Estimated by a model fitted to DFT

According to ML-predicted HSE06, a N atom occupying a C site paired with a F interstitial in 3C-SiC has a binding energy at E_F = the conduction band's bottom of 0.84 eV.